Estimated by a model fitted to DFT

| Crystal | Space group | Case | Functional | Remark | Result |
|---|---|---|---|---|---|
| o-hafnium oxide | Pca2_1 | Li_i–Te_O pair | estimated HSE06 | shallow levels aren't counted | transition level (−/3−) above Ev 5.72 eV |
| bulk 2H-tungsten disulfide | P6_3/mmc | interstitial Sn (Sn_i) diffusion, charge state +2 | ML-predicted r2SCAN | - | migration barrier 1.55 eV |
| alpha-quartz silica | P3_221 | Li_i–Cu_i pair | surrogate HSE06 | - | complex binding energy for EF = Ev + Eg/2 (positive if bound) -0.99 eV |
| anatase titanium dioxide | I4_1/amd | Fe–vacancy pair moving on the Ti sublattice, charge state -5 | surrogate r2SCAN | - | migration barrier 2.11 eV |